melt-quenched amorphous Te-Ge-Al (12 at.% Ge and 8 at.% Al, balance Te) by ML-r2SCAN+D3 (remark: a learned potential made the glass) => formation energy 0.01 eV/atom